La2NiTiO6 (R-3) by ML-DFT-r2SCAN -> effective hole mass 2.69 mₑ
Zr₇SnO₈Se₈ (Pn3̄, cubic) by ML-DFT-r2SCAN -> effective hole mass 1.42 mₑ
RbBiSeS (R3m, rhombohedral) by ML-r2SCAN+rVV10 -> effective hole mass 1.52 mₑ
Cu₆HfWS₈ (F4̄3m, cubic) by ML-DFT-r2SCAN -> effective hole mass 1.29 mₑ
C₈H₁₂Br₄CuN₆ (P2₁/c, monoclinic) by ML-r2SCAN+rVV10 -> effective hole mass 7.0 mₑ
ZnAuF₆ (P2₁/c, monoclinic) by ML-DFT-r2SCAN -> effective hole mass 5.5 mₑ
Cs₂MgBr₂I₂ (I4/mmm, tetragonal) by ML-r2SCAN+rVV10 -> effective hole mass 2.27 mₑ
Sc13Y3O24 (P21/c) by ML-DFT-r2SCAN -> effective hole mass 4.4 mₑ
ZnSeF₆ (R3̄, rhombohedral) by ML-r2SCAN+U -> effective hole mass 1.79 mₑ
CoPtSbSe₃ (P2₁2₁2₁, orthorhombic) by ML-DFT-r2SCAN -> effective hole mass 0.92 mₑ
Cs₅AgF₆ (C2/m, monoclinic) by ML-DFT-r2SCAN -> effective hole mass 20.4 mₑ
CsY2AsS2 (P-3m1) by ML-DFT-r2SCAN -> effective hole mass 0.62 mₑ
TlAgSi₂O₆ (C2/c, monoclinic) by ML-r2SCAN+U -> effective hole mass 7.0 mₑ
SnClF (P1, triclinic) by ML-r2SCAN+rVV10 -> effective hole mass 1.51 mₑ
Ca₄BiSbO (I4mm, tetragonal) by ML-r2SCAN+rVV10 -> effective hole mass 0.38 mₑ
YTiSi2O7 (C2) by ML-r2SCAN+U -> effective hole mass 31.6 mₑ
Rb₅UPb₂Se₆S (C2/m, monoclinic) by ML-r2SCAN+rVV10 -> effective hole mass 2.56 mₑ
CsGa₂F₇ (Cmmm, orthorhombic) by ML-DFT-r2SCAN -> effective hole mass 6.9 mₑ
Cs₂BaThTe₄ (P2/m, monoclinic) by ML-r2SCAN+rVV10 -> effective hole mass 0.87 mₑ
AlTiO₃F (P4₂/m, tetragonal) by ML-DFT-r2SCAN -> effective hole mass 2.19 mₑ
RbNa2YSi6S15 (I4mm) by ML-DFT-r2SCAN -> effective hole mass 5.2 mₑ
Sr₄Ti₈Ge₃PbS₂₄ (P2₁/m, monoclinic) by ML-r2SCAN, averaged at 300 K, over all directions -> average hole effective mass 3.8 mₑ
Y3Hf8AlFe4O22 (C2/c) by ML-r2SCAN+U -> effective hole mass 9.1 mₑ
BaLi₄MgRe₂F₁₆ (P1̄, triclinic) by ML-DFT-r2SCAN -> effective hole mass 33 mₑ
Sr₃OTe₂ (C2/c, monoclinic) by ML-r2SCAN+rVV10 -> effective hole mass 1.04 mₑ
K₃PaTeS₃ (R3m, rhombohedral) by ML-r2SCAN+rVV10 -> effective hole mass 1.59 mₑ
ordered BiSI₀.₅Cl₀.₅ (Pmm2, orthorhombic) by ML-r2SCAN+rVV10 -> effective hole mass 0.76 mₑ
ordered ZnAs₀.₅P₀.₅ (P2₁2₁2₁, orthorhombic) by ML-r2SCAN+rVV10 -> effective hole mass 0.43 mₑ
Dy₃Au₃P₄ (Cmc2₁, orthorhombic) by ML-DFT-r2SCAN -> effective hole mass 0.61 mₑ
H₂₄C₁₇N₈O₆ (Cmc2₁, orthorhombic) by ML-r2SCAN+rVV10 -> effective hole mass 10.4 mₑ
C10H8At4N2Pt (Pc) by ML-r2SCAN+rVV10 -> effective hole mass 1.72 mₑ
Na₂K₂ZnTeO₆ (C2, monoclinic) by ML-DFT-r2SCAN -> effective hole mass 10.9 mₑ